Surrogate-model predictions

Calculations on I41md NbP(103) on Pnma HfSi(001) with estimated r²SCAN+rVV10 yield a work of separation W_sep of 2.5 J m-2.
Calculations on I41md NbP(001) on Fd-3m PrMg2(111) with estimated r²SCAN+rVV10 yield a work of separation W_sep of 3 J m-2.
With estimated r²SCAN+rVV10, we obtain for I4/mmm Ca4Sb2O(001) on P41212 TeO2(101) a work of separation W_sep of 1.1 J m-2.
With estimated r²SCAN+rVV10, we obtain for I4/mmm NbGa3(001) on Pnma Cd2GeAs4(001) (remark: this method failed a lab check: work of separation) a work of separation W_sep of 1.5 J m-2.